Li3Gd4HS8 (space group R-3m) by ML-HSE06 with spin-orbit coupling where it matters, averaged at 300 K, over all directions => mean hole mass in HSE06 1.15 mₑ
Mn3Al6Cr2Rh2O18 (space group C2/m) by ML-r²SCAN+U => hole mass 7.4 m_e